# Surrogate-model predictions for possibly hypothetical materials (not calculations)

Task: estimate the ML-RPBE result for a Fe5Si2Ga(312) slab (I4/mcm).
Answer: DFT (RPBE) adsorption energy for H* -0.56 eV